Surrogate-model predictions

compound  functional  remark  result
Li(111) (Im3̄m) on a PtSb(101̄0) (P6₃/mmc) substrate  surrogate r2SCAN+rVV10  -  work of interfacial separation 2.25 J m⁻²
Fm-3m Rh(100) on Pm-3m ZrRh3(111)  surrogate r2SCAN+rVV10  -  work of interfacial separation 4.86 J m⁻²
FeCo(110) (Pm3̄m) on a LaScO₃(100) (Pnma) substrate  surrogate r2SCAN+rVV10  this method failed a lab check: work of separation  work of interfacial separation 1.68 J m⁻²
interface between Ce(111) and BiOCl(001)  surrogate r2SCAN+rVV10  this method failed a lab check: a work of adhesion's change between two substrates  work of separation (WoS) 1.02 J m⁻²
ZrTe₂(0001) (P3̄m1) on a Ni₃Si(100) (Pm3̄m) substrate  surrogate r2SCAN+rVV10  -  work of interfacial separation 1.83 J m⁻²
Rh₂P(111) (Fm3̄m) on a SrSn(010) (Cmcm) substrate  surrogate r2SCAN+rVV10  -  work of interfacial separation 1.58 J m⁻²
P63/mmc WB2(0001) on I41/a AgTcO4(101)  surrogate r2SCAN+rVV10  this method failed a lab check: work of separation  work of interfacial separation 3.51 J m⁻²
Ba₂HfS₄(001) (I4/mmm) on a BeS(100) (F4̄3m) substrate  surrogate r2SCAN+rVV10  -  work of interfacial separation 1.36 J m⁻²
LaRu₂(100) (Fd3̄m) on a LiPd(101̄0) (P6̄m2) substrate  surrogate r2SCAN+rVV10  -  work of interfacial separation 3.07 J m⁻²
ZrTe₂(0001) (P3̄m1) on a ZrNi₃(0001) (P6₃/mmc) substrate  surrogate r2SCAN+rVV10  -  work of interfacial separation 1.51 J m⁻²
Ir₂P(111) (Fm3̄m) on a TaRu(110) (P4/mmm) substrate  surrogate r2SCAN+rVV10  -  work of interfacial separation 4.77 J m⁻²
SiTe₂(101̄0) (P3̄m1) on a LiGa(111) (Fd3̄m) substrate  surrogate r2SCAN+rVV10  -  work of interfacial separation 1.39 J m⁻²
I4/m Ti5Se4(100) on R-3m HgIn(10-14)  surrogate r2SCAN+rVV10  -  work of interfacial separation 1.06 J m⁻²
I41md NbAs(103) on Cmcm Pd3S(111)  surrogate r2SCAN+rVV10  -  work of interfacial separation 2.5 J m⁻²
SrAg₅(0001) (P6/mmm) on a Pt(100) (Fm3̄m) substrate  surrogate r2SCAN+rVV10  -  work of interfacial separation 3.61 J m⁻²
Fm-3m ZrB12(111) on P6/mmm SrPd5(11-21)  surrogate r2SCAN+rVV10  -  work of interfacial separation 3.7 J m⁻²
MgSe₂(100) (Pa3̄) on a CdTe(100) (F4̄3m) substrate  surrogate r2SCAN+rVV10  -  work of interfacial separation 0.56 J m⁻²
Pnma HfSi(001) on C2/m Sr2Ru3O10(100)  surrogate r2SCAN+rVV10  -  work of interfacial separation 3.6 J m⁻²
ThNi₂(101̄0) (P6/mmm) on a Co₂B(110) (I4/mcm) substrate  surrogate r2SCAN+rVV10  -  work of interfacial separation 4.56 J m⁻²
TiAlN₂(001) (P4/mmm) [rock salt (100)] on a CuCl(110) (F4̄3m) substrate  surrogate r2SCAN+rVV10  this method failed a lab check: work of separation  work of interfacial separation 0.85 J m⁻²
interface between Pb(111) and NiSi₂(110)  surrogate r2SCAN+rVV10  this method has passed no lab check, and failed one on pairs that react  work of separation (WoS) 1.21 J m⁻²
MoO₂(100) (P4₂/mnm) on a BaTiF₆(011̄2) (R3̄m) substrate  surrogate r2SCAN+rVV10  this method failed a lab check: work of separation  work of interfacial separation 0.64 J m⁻²
Ca(110) (Fm3̄m) on a WB₂(0001) (P6₃/mmc) substrate  surrogate r2SCAN+rVV10  -  work of interfacial separation 2.48 J m⁻²
interface between V(110) and KTaO₃(110)  surrogate r2SCAN+rVV10  this method failed a lab check: a work of adhesion's change between two substrates  work of separation (WoS) 2.29 J m⁻²